compound & space group & system & theory & surface energy [J/m²] \\
\hline
KPdPS4 & P42/mnm & (110) surface & ML-r²SCAN+rVV10 & 0.21 \\
(112)-oriented NaInTiTe3 surface & No. 84 & - & ML-DFT-r2SCAN & 0.18 \\
(001)-oriented ordered Mg0.5Hg0.5CuSn surface & No. 115 & - & ML-DFT-r2SCAN & 0.70 \\
(20-21)-oriented Zr4AlN2 surface & No. 194 & - & ML-DFT-r2SCAN & 1.81 \\